Estimates, from a fitted model

For each compound: ML-estimated heat of formation [eV/atom]; ML-estimated temperature of fusion [K]; ML-estimated modulus of elasticity [GPa]; ML-estimated volume per atom [Å³/atom]; ML-estimated bulk modulus [GPa]
LuPt2 = -1.01 2400 213 17.8 196
Ba2Zr7O16 = -3.76 2500 218 13.3 158
HfAl1.02Zn1.98 (#221) = -0.41 1500 178 16.4 110
AlAgCl4 = -1.46 470 14.0 27 13.3
K4TiO5 = -2.17 1200 43.7 18.0 41.1
DyGe3SF7 = -2.55 720 39.3 16.8 27.0
Cr2Ni3GeH6O10 = -1.51 1300 162 8.6 129
MgBi = -0.27 750 40.3 29 35.3